Values estimated by a neural network for known or invented materials (not first-principles results):

Q: What does ML-DFT (r2SCAN) give for Mn2ZnAu9 (P4/mmm, tetragonal)?
A: The predicted band gap is 0.0 eV.

Task: estimate the ML-DFT (r2SCAN) result for Ge11S14 (Amm2).
Answer: predicted band gap 1.2 eV

Task: estimate the ML-DFT (r2SCAN) result for SrAl4HgTe4S4 (P4/nmm, tetragonal).
Answer: predicted band gap 1.7 eV

Q: What does ML-r²SCAN+rVV10 give for Na4BaBi2 (R-3m)?
A: The predicted band gap is 0.7 eV.